Output of a DFT surrogate for possibly hypothetical materials (not calculations)

Within ML-HSE06, RaSr3Mn3NiO10 in P3m1 is found to have an estimated energy gap of 2.24 eV. Within ML-HSE06, KBa4SbRu2O12 in P-1 is found to have an estimated energy gap of 2.55 eV. Pt2SeSO6 in P-1 was studied in ML-DD-RSH-CAM with spin-orbit coupling, where its estimated energy gap equals 3.31 eV. Within ML-HSE06, RbBaSbO4 in P212121 is found to have an estimated energy gap of 4.72 eV. Within ML-HSE06, C5H3BrN2S in P21/c is found to have an estimated energy gap of 3.39 eV. Th2Zr3Mn in Fd-3m was studied in ML-HSE06, where its estimated energy gap equals 0.00 eV. BiTi2AsO8 in C222 was studied in ML-HSE06, where its estimated energy gap equals 3.38 eV. Within ML-HSE06, Ag2InAsTe4 in I-4 is found to have an estimated energy gap of 0.86 eV. MgHg2ZnTe4 in I-42m was studied in ML-G0W0 with spin-orbit coupling, where its estimated energy gap equals 1.15 eV. Within ML-HSE06, BeB4O6(OH)2 in P21 is found to have an estimated energy gap of 8.93 eV. Within ML-HSEsol, MnP2O4 in P42/mbc is found to have an estimated energy gap of 4.18 eV. Sr2ScO2(BO3) in Pm was studied in ML-QSGW, where its estimated energy gap equals 7.58 eV.